ML-r2SCAN predicts that V₂Nb₆Hf (C2/m, #12) has a crystal binding energy relative to isolated atoms of 6.01 eV atom⁻¹.
ML-r2SCAN with HSE06 band edges predicts that interstitial C (Cᵢ) in Al₂MgC₂ (P3̄m1, #164) (growth conditions giving the lowest defect formation energy) (remark: further charges may be stable) has an energy of formation for net charge +2 with the electron chemical potential at the VBM of 2.45 eV.
ML-r2SCAN gives YRuAu (P21/c) an average volume per atom of 19.6 Å^3/atom.
ML-r2SCAN+rVV10 predicts that Zn₂Rb₂KCsI₈ (P2₁/m, #11) has a m_dh* of 2.90 m_e.